Machine-learning estimates, not calculations

{"compound": "GaS (0001) [P63/mmc] on top of InS (101) [Pnnm]", "method": "ML-predicted r2SCAN+rVV10", "work of separation [J/m²]": 0.33}